Crystal; Symmetry; Functional; Result
Al14WFe; Cmmm; ML-DFT (r2SCAN); charge-current spin polarization P_j 3 %
Mg19Zn3Ag17Bi; P4/mmm; ML-DFT (r2SCAN); Fermi-level density of states 0.268 per eV per atom
Sc3Cr6SnOs2S6; Immm; ML-r2SCAN+rVV10; product of bulk resistivity and mean free path (ρ_0λ) along the optimal axis 27.0 ×10⁻¹⁶ Ω m²
Cs2NaYBr6; I4/m; ML-r2SCAN+rVV10 shifted to the HSE06 gap; photon energy at which the direct absorption coefficient reaches 10 μm⁻¹ 5.77 eV
LiCaV(PO4)2; P-1; ML-r2SCAN+U; speed of sound (transverse waves) 3.89 km/s
P4mm BaTiO3(110) on Fd-3m Ca2Ta2O7(110); -; ML-r2SCAN+rVV10 with HSE06 band edges; conduction band offset E_c(BaTiO3) − E_c(Ca2Ta2O7) -1.44 eV
MgSi3Ge21O50; Fmmm; ML-DFT (r2SCAN); electron polaron effective mass 0.396 m_e
LaCo2NO6; R-3; ML-r2SCAN+U; gap to the next-higher conduction band in the same spin channel 0.05 eV